# Predictions of a model fitted to DFT for materials that may not exist

When a Mg<sub>N</sub> center in Mg<sub>2</sub>TaN<sub>3</sub> (Cmc2<sub>1</sub>) is calculated with ML-DFT-HSE06 (remark: further charges may be stable), the (+/0) defect level above the top of the valence band is 3.1 eV.

When a La<sub>In</sub> center in BaLa<sub>2</sub>In<sub>2</sub>O<sub>7</sub> (P4<sub>2</sub>/mnm) is calculated with ML-r²SCAN with HSE06 band edges (remark: further charges may be stable), the (+/0) defect level above the top of the valence band is 0.5 eV.

We ran ML-DD-RSH-CAM on Sb vacancy in Li8Be3PoSb2P6 (P212121) (remark: further charges may be stable) and found that its (+/0) defect level above the top of the valence band is 0.7 eV.

When N on Hg's site in Hg3SiO2F6 (P-3m1) is calculated with ML-r²SCAN+rVV10 with HSE06 band edges (remark: further charges may be stable), the (+/0) defect level above the top of the valence band is 1.1 eV.

We ran ML-DD-RSH-CAM on an Al<sub>Se</sub> center in Al<sub>7</sub>Se<sub>10</sub> (R32) (remark: further charges may be stable) and found that its (+/0) defect level above the top of the valence band is 2.1 eV.

When an O<sub>i</sub> center in In<sub>6</sub>MoO<sub>12</sub> (R-3) is calculated with ML-DFT-HSE06 (remark: further charges may be stable), the (+/0) defect level above the top of the valence band is 1.4 eV.

We ran ML-DFT-HSE06 on Cl on S's site in RbDyS2 (R-3m) (remark: further charges may be stable; 4f levels left out) and found that its (+/0) defect level above the top of the valence band is 3.2 eV.

We ran ML-r²SCAN+rVV10 with HSE06 band edges on a F<sub>S</sub> center in KNdS<sub>2</sub> (R-3m) (remark: further charges may be stable; 4f levels left out) and found that its (+/0) defect level above the top of the valence band is 3.1 eV.

When a Ta<sub>Hf</sub> center in BaHfN<sub>2</sub> (P4/nmm) is calculated with ML-DFT-HSE06 (remark: further charges may be stable), the (+/0) defect level above the top of the valence band is 2.2 eV.

We ran ML-r²SCAN+rVV10 with HSE06 band edges on a Sb<sub>Ge</sub> center in Ag<sub>2</sub>MgGeTe<sub>2</sub>Se<sub>2</sub> (C2) (remark: further charges may be stable) and found that its (+/0) defect level above the top of the valence band is 0.6 eV.

When a N<sub>O</sub> center in Y<sub>6</sub>Sn<sub>14</sub>IrPb<sub>6</sub>O<sub>52</sub> (Cmmm) is calculated with ML-DD-RSH-CAM (remark: further charges may be stable), the (+/0) defect level above the top of the valence band is 1.4 eV.

We ran ML-r²SCAN with HSE06 band edges on a Li<sub>Zn</sub> center in Cu<sub>2</sub>ZnSiTe<sub>2</sub>S<sub>2</sub> (C2) (remark: further charges may be stable) and found that its (+/0) defect level above the top of the valence band is 0.0 eV.